Estimates, from a fitted model

For each compound: ML-estimated band gap [eV]; ML-estimated Debye temperature [K]; ML-estimated enthalpy of formation [eV/at.]; ML-estimated volume per atom [Å^3]; ML-estimated elastic modulus [GPa]
CsCuZr0.5Hf0.5S3 = 1.4 237 -1.5 23.5 66
Ba<sub>6</sub>Ga<sub>2</sub>GeS<sub>11</sub> = 3.0 244 -1.8 26.5 57
Ge0.95Mn0.05O2 = 4.0 489 -1.9 11.94 134
Ba<sub>2</sub>MnNa<sub>1.86</sub>Si<sub>0.75</sub>Ge<sub>1.25</sub>O<sub>2</sub> = 0.68 257 -1.4 21.9 70
Cd0.01Al0.99Se0.01Sb0.99 = 1.7 287 -0.26 29.0 73
CrH2PF10 = 4.5 289 -2.5 12.27 28.1
Zn0.4Mg0.6Be2P2 = 1.7 582 -0.54 14.42 143
SrGdCuSe<sub>2.7</sub>S<sub>0.3</sub> = 2.0 232 -1.8 24.1 71
Mg<sub>2</sub>N<sub>3</sub>V [P6<sub>3</sub>mc] = 2.5 617 -1.1 11.89 158
Al2SnGe2Se7 = 1.8 202 -0.61 26.0 39.7
Ag2PS10 = 2.3 184 -0.15 23.8 21.3
Sc<sub>0.22</sub>Y<sub>1.78</sub>Te<sub>3</sub> = 0.75 212 -1.6 31.7 61
InS<sub>6</sub>Y<sub>3</sub> [Cmc2<sub>1</sub>] = 2.5 292 -2.0 23.2 77
MnRuS<sub>6</sub>Sr<sub>2</sub> = 0.50 276 -1.3 20.8 67
EuGeHgS<sub>3</sub>Se = 2.3 199 -1.0 25.0 48.0
CoC2(ON)2 = 3.9 350 -0.49 13.04 52
Sr<sub>2</sub>Si<sub>0.08</sub>Sn<sub>0.92</sub>Te<sub>2</sub>S<sub>2</sub> = 1.3 192 -1.4 30.4 41.0
Li<sub>0.5</sub>Na<sub>0.5</sub>FeAs = 0.40 284 -0.44 16.97 76
KSbTe<sub>2</sub> = 0.50 163 -0.56 35.5 33.5
Tl<sub>0.25</sub>Rb<sub>0.75</sub>Cl = 5.1 145 -1.9 35.2 19.0
AlCl4NO2 = 3.8 186 -1.1 23.4 13.6
ScTlSe<sub>1.96</sub>S<sub>0.04</sub> = 0.9 207 -1.4 25.5 65
SrGa<sub>2</sub>Te<sub>3.8</sub>Sb<sub>0.2</sub> = 1.0 178 -0.8 32.2 39.2
I<sub>2</sub>Se = 1.5 113 0.04 37.9 16.5